Estimates, from a fitted model

# ML-estimated static dielectric constant; ML-estimated formation enthalpy [eV/atom]; ML-estimated band gap [eV]; ML-estimated bulk modulus [GPa]; ML-estimated atomic volume [Å³]
HfSe₆TaTb is 30 -1.4 0.67 40.6 25
BaH₆IrO₆ is 9 -1.3 1.7 41.4 10.1
H₆HoNO₉Te₂ is 9 -1.3 4.1 31.6 11.4
Al₂BaBi₂O₇ is 14 -2.5 3.6 64 16.7
Ba1.62Sr0.38SnO4 is 19 -2.7 4.0 120 16.0
SrP₀.₉₅As₀.₀₅O₅.₅H₄ is 7.1 -2.0 6.8 46.6 10.4
AsH₄NS₂ is 7.0 -0.18 3.1 11.4 14.1
MgO₈Sb₂Zr is 15 -2.4 4.1 183 11.5
O₄PbSeTb₂ is 22 -2.7 2.2 90 16.8
Zr0.88Y0.12O1.893 is 30 -3.8 5.0 183 11.7
NaCl₀.₉₅Br₀.₀₅O₃ is 5.5 -0.76 7.4 26.9 14.4
Li₃Sb₀.₉₉Fe₀.₀₁B₀.₀₅₉O₄.₀₈₉ is 11 -2.1 3.8 92 9.4
CaLaFeO4 is 27 -3.0 2.5 137 13.0
Al₀.₉₅Ga₀.₀₅P is 10 -0.79 2.5 88 20
S₀.₂Te₀.₈ is 33 0.00 0.67 19.8 31
NdO₁₅TaTi₄Zn₃ is 38 -3.0 3.3 173 11.3